Neither calculated nor measured, every value below is a machine-learned model's estimate of what the named method would find. Some random noise has been added.

The ML-HSE06 value of the pair binding energy (neutral pair from neutral constituents, energy cost of separating the pair) for Ni on Si's site next to interstitial Na in diamond cubic Si (Fd-3m) is about 1.8 eV.
The value we adopt for the ML-r2SCAN+rVV10 relaxed separation work of W (110) in contact with Ti-terminated Ti5Si3 (0001) (Mn5Si3 structure) across an interface containing 4.2 Cl atoms per square nanometre (remark: this method has passed no lab check, and failed one on pairs that react) is about 1.3 J/m².
Evaluating the dopant segregation energy (positive if the dopant prefers the semiconductor interior to every interface site) for the Au_i defect at the interface of amorphous HfO2 on Ge (001) (remark: an idealized interface; a learned potential made the glass) with ML-r2SCAN gives -2.0 eV.
For the Ir (001)/TiO2 (100) (rutile structure) interface with 11.1 Cl atoms per square nanometre (remark: not checked against measurements), the ML-r2SCAN film-substrate work of separation (including relaxation, with the impurity remaining on the surface where it is more stable) is about 0.2 J/m².
The ML-r2SCAN value of the relaxed adhesion energy (work per area to split the interface, minimized over which surface keeps the impurity) for an overlayer of Ru (0001) on Al2SiO5 (001) (andalusite structure) with an amount of B equivalent to 0.75 ML at the buried interface (remark: not checked against measurements) is 1.14 J/m².
ML-r2SCAN | an extra Ni atom between lattice sites at the boundary between Si (111) and a film of Sn (white tin) (remark: an idealized interface) | segregation energy (best interface site versus semiconductor bulk, negative values favour pile-up) | about -0.8 eV
